1. Dy2Ag2Al intermetallic [Immm]: ML-r²SCAN sound velocity v_T (shear mode) 1.8 km s⁻¹